Predictions of a model fitted to DFT for real and hypothetical materials (not calculations).

According to ML-DFT (r2SCAN), barium carbide [C2/c] has an average elastic wave velocity v_m of 1.84 km s⁻¹.

According to ML-DFT (r2SCAN), BaCo [Pm-3m] has an average elastic wave velocity v_m of 1.58 km s⁻¹.

At the ML-DFT (r2SCAN) level, PdPt4SiSb [P4/mmm] shows an average elastic wave velocity v_m of 1.99 km s⁻¹.

According to ML-DFT (r2SCAN), Sr3La9N11 [P21/m] has an average elastic wave velocity v_m of 3.00 km s⁻¹.

According to ML-DFT (r2SCAN), Sr2MgZn2 [C2/c] has an average elastic wave velocity v_m of 1.99 km s⁻¹.

At the ML-DFT (r2SCAN) level, AgTi2ZnIr2Al3 [Amm2] shows an average elastic wave velocity v_m of 3.15 km s⁻¹.

According to ML-r2SCAN+rVV10, C28H20N2 [P-1] has an average elastic wave velocity v_m of 2.16 km s⁻¹.

According to ML-DFT (r2SCAN), Cu3TaTeSe2S [Cm] has an average elastic wave velocity v_m of 2.24 km s⁻¹.

At the ML-r2SCAN+rVV10 level, Ca7U6In8Ni3Bi9 [I4/mmm] shows an average elastic wave velocity v_m of 2.18 km s⁻¹.

According to ML-r2SCAN+U, Sn2NiNbO6 [P1] has an average elastic wave velocity v_m of 3.04 km s⁻¹.

According to ML-r2SCAN+rVV10, Sr4Sc2CoNiBi2 [P-4] has an average elastic wave velocity v_m of 2.31 km s⁻¹.

At the ML-DFT (r2SCAN) level, Sm2Rh3Ga [R-3m] shows an average elastic wave velocity v_m of 2.47 km s⁻¹.

At the ML-r2SCAN+rVV10 level, Tl2ZnI4 [P2_1] shows an average elastic wave velocity v_m of 1.129 km s⁻¹.

According to ML-DFT (r2SCAN), K6V3Cd3In21Au [P4/mmm] has an average elastic wave velocity v_m of 1.92 km s⁻¹.

At the ML-r2SCAN+U level, MnReF6 [R-3] shows an average elastic wave velocity v_m of 2.07 km s⁻¹.

At the ML-DFT (r2SCAN) level, La3Zn3Al [C2/m] shows an average elastic wave velocity v_m of 1.94 km s⁻¹.

According to ML-r2SCAN+rVV10, thallium tetrachlorozincate [P2_1] has an average elastic wave velocity v_m of 1.27 km s⁻¹.

At the ML-DFT (r2SCAN) level, Mn2AgAl3 [P4/mmm] shows an average elastic wave velocity v_m of 3.68 km s⁻¹.

At the ML-DFT (r2SCAN) level, ordered ErMo0.6W0.4 [Imma] shows an average elastic wave velocity v_m of 2.20 km s⁻¹.

According to ML-DFT (r2SCAN), La3Co2Sb2N3 [P3m1] has an average elastic wave velocity v_m of 2.72 km s⁻¹.

At the ML-DFT (r2SCAN) level, Ti2CuSb3 [P-4m2] shows an average elastic wave velocity v_m of 3.01 km s⁻¹.

At the ML-DFT (r2SCAN) level, Ti4NbRh3 [P4/mmm] shows an average elastic wave velocity v_m of 2.52 km s⁻¹.

At the ML-DFT (r2SCAN) level, ordered FeGa1.5Al2.5 [Cm] shows an average elastic wave velocity v_m of 3.88 km s⁻¹.

At the ML-r2SCAN+rVV10 level, Ti3GeTe6 [Pnma] shows an average elastic wave velocity v_m of 2.13 km s⁻¹.

According to ML-DFT (r2SCAN), Ca2Pt4ZnGa3 [P-4m2] has an average elastic wave velocity v_m of 2.01 km s⁻¹.

According to ML-DFT (r2SCAN), CdSbP [C2] has an average elastic wave velocity v_m of 2.19 km s⁻¹.

According to ML-DFT (r2SCAN), SrCO2 [P2_1/c] has an average elastic wave velocity v_m of 2.83 km s⁻¹.

According to ML-r2SCAN+rVV10, ordered CdSe0.875S0.125 [F-43m] has an average elastic wave velocity v_m of 1.83 km s⁻¹.

At the ML-DFT (r2SCAN) level, thorium mononitride [Fm-3m] shows an average elastic wave velocity v_m of 3.07 km s⁻¹.

According to ML-r2SCAN+U, Na4Li2Cu15Ge12O42 [P-1] has an average elastic wave velocity v_m of 3.17 km s⁻¹.

At the ML-DFT (r2SCAN) level, Ti2PtCu3 [Fddd] shows an average elastic wave velocity v_m of 2.66 km s⁻¹.

According to ML-DFT (r2SCAN), Ca10(PO4)6Se [P-3] has an average elastic wave velocity v_m of 4.18 km s⁻¹.